Surrogate-model predictions

When S on O's site next to Y on Hf's site in monoclinic HfO2 (space group P21/c) is calculated with ML-estimated HSE06, the E_bind (energy cost of separating the pair) for S_O²⁺ + Y_Hf⁻ ⇌ (S_O-Y_Hf)⁺ is 0.74 eV.